ML estimates

We ran ML-r2SCAN+rVV10 on MoS2Br2 (P-1, triclinic) and found that its Young's modulus (Y) is 31.6 GPa.